Estimates for ideal, clean interfaces

Compound  Functional  W_sep [J m⁻²]
film of Rb2Se(111) on Ba3P2O8(0001)  ML-estimated r2SCAN+rVV10  0.74